Estimates for ideal, clean interfaces

{"formula": "hexagonal BN (0001) covered by cubic HoRh (111)", "xc": "surrogate r2SCAN+rVV10", "remark": "this method failed a lab check: work of separation", "interface separation energy [J/m²]": 0.75}
{"formula": "orthorhombic Zr2Se (100) covered by TiSi2 (021) (Cmcm)", "xc": "surrogate r2SCAN+rVV10", "interface separation energy [J/m²]": 2.39}